Surrogate-model predictions

formula, space group, system, theory, remark, (−/2−) charge transition level below the CBM [eV]
monoclinic HfO2, P21/c, interstitial Hf next to interstitial N, surrogate HSE06, shallow levels aren't counted, 0.46